Machine-learning estimates for real and hypothetical materials (not calculations).

According to ML-r2SCAN, AgLiNb₂S₄ (P6₃/m) has a S-wave velocity V_S of 2.8 km s⁻¹.
At the ML-r2SCAN level, YZr₂TaSnC₃ (P6₃mc) shows a S-wave velocity V_S of 3.7 km s⁻¹.
According to ML-r2SCAN, Si₁₆Ag₈Ir₇Rh (P3m1) has a S-wave velocity V_S of 2.4 km s⁻¹.
At the ML-r2SCAN level, Sc₆NiSn₂ (Pm3̄m) shows a S-wave velocity V_S of 3.0 km s⁻¹.
According to ML-r2SCAN, SnNb3S6 (P6322) has a S-wave velocity V_S of 3.1 km s⁻¹.
According to ML-r2SCAN, Hf₃PtRh₂ (P4mm) has a S-wave velocity V_S of 1.5 km s⁻¹.
At the ML-r²SCAN+rVV10 level, CuMnBi₂S₆ (P3m1) shows a S-wave velocity V_S of 1.7 km s⁻¹.
At the ML-r2SCAN level, PbY5Te4 (I4/m) shows a S-wave velocity V_S of 2.2 km s⁻¹.
According to ML-r2SCAN, TcRhO2 (R-3m) has a S-wave velocity V_S of 3.3 km s⁻¹.
At the ML-r²SCAN+U level, BaTeCa₂O₆ (Cm) shows a S-wave velocity V_S of 3.2 km s⁻¹.
According to ML-r2SCAN, BaSr₅CoAg₂C₄N₃ (C2/c) has a S-wave velocity V_S of 2.3 km s⁻¹.
At the ML-r2SCAN level, Ti5W4 (I4/mmm) shows a S-wave velocity V_S of 2.2 km s⁻¹.
According to ML-r2SCAN, TbFe₂Al (Fm3̄m) has a S-wave velocity V_S of 2.1 km s⁻¹.
At the ML-r2SCAN level, Sr4Mg3Zn (P4/mmm) shows a S-wave velocity V_S of 2.2 km s⁻¹.
At the ML-r2SCAN level, Y₂Sr₆Cu (Fm3̄m) shows a S-wave velocity V_S of 1.7 km s⁻¹.
At the ML-r²SCAN+rVV10 level, C₁₂H₁₆CuN₄O₄ (P2₁/c) shows a S-wave velocity V_S of 2.1 km s⁻¹.
At the ML-r2SCAN level, Sr₇In₃ (Immm) shows a S-wave velocity V_S of 1.8 km s⁻¹.
According to ML-r2SCAN, Li₅U₂O₄F₉ (C2/c) has a S-wave velocity V_S of 2.1 km s⁻¹.
At the ML-r2SCAN level, Ti₃BC₂ (P6₃/mmc) shows a S-wave velocity V_S of 6.0 km s⁻¹.
According to ML-r2SCAN, Cd₃MnSe₄ (P4̄3m) has a S-wave velocity V_S of 1.7 km s⁻¹.
At the ML-r²SCAN+U level, Na₂TlNiO₄ (P2/m) shows a S-wave velocity V_S of 2.8 km s⁻¹.
According to ML-r2SCAN, Ba₃Pd₃Ge (Cmcm) has a S-wave velocity V_S of 1.3 km s⁻¹.
According to ML-r2SCAN, Mg3Al12Ni9Ge2Ir4Pb6 (P-1) has a S-wave velocity V_S of 2.3 km s⁻¹.
At the ML-r²SCAN+rVV10 level, Ba₂Cu₂PAs (P6̄m2) shows a S-wave velocity V_S of 2.6 km s⁻¹.
At the ML-r²SCAN+rVV10 level, Ti₅YO₄ (Amm2) shows a S-wave velocity V_S of 4.4 km s⁻¹.
According to ML-r2SCAN, Sc2MnInSb2Rh5 (R-3m) has a S-wave velocity V_S of 2.6 km s⁻¹.
At the ML-r²SCAN+U level, RaYSbO₆ (P312) shows a S-wave velocity V_S of 2.3 km s⁻¹.
According to ML-r²SCAN+rVV10, Ba₃TePo₂ (P3̄m1) has a S-wave velocity V_S of 1.7 km s⁻¹.
At the ML-r2SCAN level, VAg₄Au₃ (Pmmm) shows a S-wave velocity V_S of 1.6 km s⁻¹.
According to ML-r²SCAN+rVV10, Nb₄CN₇F₂₀ (P4/nmm) has a S-wave velocity V_S of 1.9 km s⁻¹.
According to ML-r2SCAN, Ba₆Ni₂As₉Rh₂O₃ (C2/m) has a S-wave velocity V_S of 2.2 km s⁻¹.
According to ML-r²SCAN+U, Fr6K3Cr3NiF21 (Fm-3m) has a S-wave velocity V_S of 1.7 km s⁻¹.